C12H16Br2 [P21/c]
functional: ML-r2SCAN+rVV10
hole effective mass m_h*: 5 m_e

Ag4Sb4Te3O9 [P321]
functional: ML-r2SCAN+rVV10
hole effective mass m_h*: 1.6 m_e

KHgAs3O9 [P212121]
functional: ML-r2SCAN
hole effective mass m_h*: 8 m_e

MgHf(CO3)2 [R-3]
functional: ML-r2SCAN
hole effective mass m_h*: 4 m_e

CaMgBe2Te4 [I-4]
functional: ML-r2SCAN+rVV10
hole effective mass m_h*: 0.8 m_e

RaZnSiO4 [P63]
functional: ML-r2SCAN
hole effective mass m_h*: 6 m_e

Ba6NbO4(PO4)3 [P1]
functional: ML-r2SCAN
hole effective mass m_h*: 16 m_e

Rb2CO3 (dirubidium carbonate) [P63/mcm]
functional: ML-r2SCAN
hole effective mass m_h*: 4 m_e

CsLa2NaS4 [Cmcm]
functional: ML-r2SCAN+rVV10
hole effective mass m_h*: 2.5 m_e

SrCl2 (strontium dichloride) [Pnma]
functional: ML-r2SCAN
hole effective mass m_h*: 2.5 m_e

LaHfAsO6 [P312]
functional: ML-r2SCAN+rVV10
hole effective mass m_h*: 4 m_e

CeHICl [P63mc]
functional: ML-r2SCAN+rVV10
hole effective mass m_h*: 28 m_e

BaY6Pd4O17 [R-3m]
functional: ML-r2SCAN
hole effective mass m_h*: 5 m_e

Er2CdS4 [Pnma]
functional: ML-r2SCAN
hole effective mass m_h*: 1.0 m_e

Ca2SnP2 [P21/c]
functional: ML-r2SCAN
hole effective mass m_h*: 0.6 m_e

V2Co4Ag4F19 [P21/c]
functional: ML-r2SCAN+U
hole effective mass m_h*: 16 m_e